Estimated by a model fitted to DFT

Task: estimate the ML-estimated r2SCAN+rVV10 result for MgPd(110) on top of NiSb2(010).
Answer: interface separation energy 1.61 J/m2

Task: estimate the ML-estimated r2SCAN+rVV10 result for TiSi2(010) [Cmcm] on top of Ca3BiN(100) (remark: this method failed a lab check: work of separation).
Answer: interface separation energy 1.77 J/m2

Q: What does ML-estimated r2SCAN+rVV10 give for Pmmn Cu3Al(100) on Pmmn TaNi3(010)?
A: The interface separation energy is 3.98 J/m2.

Task: estimate the ML-estimated r2SCAN+rVV10 result for TaS2(0001) on top of NiSb2(010).
Answer: interface separation energy 0.59 J/m2

Task: estimate the ML-estimated r2SCAN+rVV10 result for Pm-3m ScAl3(110) on Cmce CoGe2(110).
Answer: interface separation energy 2.99 J/m2

Task: estimate the ML-estimated r2SCAN+rVV10 result for BaPd(010) on top of NdMg2(111).
Answer: interface separation energy 1.08 J/m2

Q: What does ML-estimated r2SCAN+rVV10 give for BaSe3(001) on top of cubic BN(110)?
A: The interface separation energy is 0.31 J/m2.

Q: What does ML-estimated r2SCAN+rVV10 give for BaI2(100) on top of Cs2S(100)?
A: The interface separation energy is 0.3 J/m2.

Task: estimate the ML-estimated r2SCAN+rVV10 result for BaCl2(100) on top of CdO(100).
Answer: interface separation energy 0.44 J/m2

Q: What does ML-estimated r2SCAN+rVV10 give for Nb3Sn(110) on top of Ti(10-11)?
A: The interface separation energy is 4.43 J/m2.

Task: estimate the ML-estimated r2SCAN+rVV10 result for C2/m Nb2Se(001) on P-3m1 PtS2(0001) (remark: this method failed a lab check: work of separation).
Answer: interface separation energy 0.71 J/m2

Q: What does ML-estimated r2SCAN+rVV10 give for the interface between La(001) and NiSi2(110) (fluorite type) (remark: this method has passed no lab check, and failed one on pairs that react)?
A: The work of interfacial separation per unit area is 2.75 J/m2.

Q: What does ML-estimated r2SCAN+rVV10 give for hexagonal NbN(10-12) on top of Sr4As2O(001) (remark: this method failed a lab check: work of separation)?
A: The interface separation energy is 1.76 J/m2.

Task: estimate the ML-estimated r2SCAN+rVV10 result for Pm-3m VRh3(110) on Pbcn CaNb2O6(010) (remark: this method failed a lab check: work of separation).
Answer: interface separation energy 1.99 J/m2

Task: estimate the ML-estimated r2SCAN+rVV10 result for HoHg(100) on top of CaZnF4(001) (remark: this method failed a lab check: work of separation).
Answer: interface separation energy 2.33 J/m2

Task: estimate the ML-estimated r2SCAN+rVV10 result for Pt3Si(110) on top of Mo2GaC(0001).
Answer: interface separation energy 4.9 J/m2

Q: What does ML-estimated r2SCAN+rVV10 give for Sb(0001) on top of YH2(111)?
A: The interface separation energy is 0.82 J/m2.

Q: What does ML-estimated r2SCAN+rVV10 give for Fm-3m TaC(100) on F-43m AlAs(110) (remark: this method failed a lab check: work of separation)?
A: The interface separation energy is 0.9 J/m2.

Task: estimate the ML-estimated r2SCAN+rVV10 result for TiH2(112) on top of MgPd(111).
Answer: interface separation energy 2.27 J/m2

Q: What does ML-estimated r2SCAN+rVV10 give for Pt2Ge(11-21) on top of BaAg2(011)?
A: The interface separation energy is 1.93 J/m2.

Q: What does ML-estimated r2SCAN+rVV10 give for Pmn21 Cu2ZnSiS4(110) on Pmn21 Cu2MgSiS4(110)?
A: The interface separation energy is 0.94 J/m2.

Task: estimate the ML-estimated r2SCAN+rVV10 result for ZrS(001) on top of La2Sn2O7(100) (remark: this method failed a lab check: work of separation).
Answer: interface separation energy 0.99 J/m2

Q: What does ML-estimated r2SCAN+rVV10 give for Pr2O2Te(101) on top of TlInSe2(100)?
A: The interface separation energy is 0.38 J/m2.

Task: estimate the ML-estimated r2SCAN+rVV10 result for Rh(111) on top of Pd(100).
Answer: interface separation energy 4.04 J/m2